Machine-learning estimates, not calculations

Y5Ge3(10-10) on RuAs2(010) was studied in ML-predicted r²SCAN+rVV10 (remark: this method failed a lab check: work of separation), where its work per unit area to separate the interface into two free surfaces equals 2.46 J/m^2.
Tl(0001) on top of AlN(11−20) was studied in ML-predicted r²SCAN+rVV10 (remark: this method failed its lab check), where its reversible work per unit area to separate the interface into two free surfaces equals 0.68 J/m^2.
Within ML-predicted r²SCAN+rVV10, Y4C5(010) on TbZn(110) is found to have a work per unit area to separate the interface into two free surfaces of 2.44 J/m^2.
Within ML-predicted r²SCAN+rVV10, YNiSb(110) on CdZnTe2(100) [zincblende (110)] is found to have a work per unit area to separate the interface into two free surfaces of 1.57 J/m^2.
InGaSb2(100) [zincblende (110)] on RbNdS2(10-14) was studied in ML-predicted r²SCAN+rVV10, where its work per unit area to separate the interface into two free surfaces equals 0.4 J/m^2.
YGa2(10-11) on ZrIr3(110) was studied in ML-predicted r²SCAN+rVV10, where its work per unit area to separate the interface into two free surfaces equals 4.39 J/m^2.
PtIn2(110) on Hf5Si3(10-10) was studied in ML-predicted r²SCAN+rVV10, where its work per unit area to separate the interface into two free surfaces equals 3.07 J/m^2.
Ag3Sn(100) on YZn(111) was studied in ML-predicted r²SCAN+rVV10, where its work per unit area to separate the interface into two free surfaces equals 2.16 J/m^2.